Estimates for ideal, clean interfaces

Compound	Functional	Remark	Result
trigonal Ta₂C(01-11) deposited on monoclinic As₂Se₃(010)	ML-estimated r2SCAN+rVV10	this method failed a lab check: work of separation	interface separation energy 1.99 J/m2
hexagonal LaGa₂(0001) deposited on cubic Rb₂TeCl₆(111)	ML-estimated r2SCAN+rVV10	this method failed a lab check: work of separation	interface separation energy 2.85 J/m2
TiAl(101) in contact with ZrO₂(110) (polar orthorhombic hafnia structure)	ML-estimated r2SCAN+rVV10	this method failed a lab check: a work of adhesion's change between two substrates	work of interfacial separation per unit area 2.02 J/m2
body-centered cubic Mo(110) deposited on Td-TaIrTe₄(001)	ML-estimated r2SCAN+rVV10	-	interface separation energy 1.62 J/m2
Fddd BaAu2P4(001) on Pm-3m RbCaF3(110)	ML-estimated r2SCAN+rVV10	-	interface separation energy 0.53 J/m2
tetragonal PdHg(110) deposited on face-centered cubic Pb(111)	ML-estimated r2SCAN+rVV10	-	interface separation energy 1.5 J/m2
rhombohedral LaCuO₂(01-12) deposited on cubic ZrO₂(111)	ML-estimated r2SCAN+rVV10	-	interface separation energy 0.94 J/m2
cubic LaH₂(111) deposited on cubic LaB₆(111)	ML-estimated r2SCAN+rVV10	-	interface separation energy 1.5 J/m2
ε-Cu₁₅Si₄(100) deposited on face-centered cubic Rh(100)	ML-estimated r2SCAN+rVV10	-	interface separation energy 4.7 J/m2
monoclinic TiO(20-1) deposited on tetragonal AuI(001)	ML-estimated r2SCAN+rVV10	this method failed a lab check: work of separation	interface separation energy 1.18 J/m2
body-centered cubic Mo(110) deposited on cubic Na₂Se(111)	ML-estimated r2SCAN+rVV10	this method failed a lab check: work of separation	interface separation energy 0.63 J/m2
Cu₃Au(111) in contact with CeO₂(110) (fluorite type)	ML-estimated r2SCAN+rVV10	this method failed a lab check: a work of adhesion's change between two substrates	work of interfacial separation per unit area 1.18 J/m2